Estimates, from a fitted model

-- ML-estimated volume per atom V₀ of BiSeF9 is 14.67 Å³